Estimated by a model fitted to DFT

surrogate r2SCAN+rVV10 gives I-4 Ni3P(100) on P42/mnm RuO2(110) a work of separation of 2.4 J/m^2.

surrogate r2SCAN+rVV10 predicts that P-43m Cu3NbS4(110) on Cmc21 Bi2SiO5(110) has a work of separation of 1 J/m^2.

surrogate r2SCAN+rVV10 gives a film of Mo$_2$N(101) on Ca(100) a work of separation of 2.6 J/m^2.

surrogate r2SCAN+rVV10 predicts that Im-3m Ta(110) on Pnma Ni2Si(100) has a work of separation of 4.5 J/m^2.

surrogate r2SCAN+rVV10 predicts that I4/mcm W2B(101) on Fd-3m Si(100) (remark: this method failed a lab check: work of separation) has a work of separation of 3.9 J/m^2.

surrogate r2SCAN+rVV10 gives a film of Ti$_3$Al(0001) on LaCd(111) a work of separation of 2.6 J/m^2.

surrogate r2SCAN+rVV10 gives Fd-3m ZrW2(100) on Fm-3m Ni(100) a work of separation of 5 J/m^2.

surrogate r2SCAN+rVV10 gives Pm-3m Ti3AlN(111) on Im-3m V(100) a work of separation of 4.2 J/m^2.

surrogate r2SCAN+rVV10 predicts that a film of hexagonal La(0001) on Ni$_3$Si(111) has a work of separation of 3.2 J/m^2.

surrogate r2SCAN+rVV10 predicts that Pm-3m CoGa(110) on P63/mmc Zr(0001) has a work of separation of 4 J/m^2.

surrogate r2SCAN+rVV10 gives a film of YB$_6$(111) on Ca$_2$Al$_2$O$_5$(010) (remark: this method failed a lab check: work of separation) a work of separation of 1.4 J/m^2.

surrogate r2SCAN+rVV10 predicts that a film of Sb$_2$Te(0001) on SrMg$_2$Bi$_2$(10$\bar{1}$1) (remark: this method failed a lab check: work of separation) has a work of separation of 0.3 J/m^2.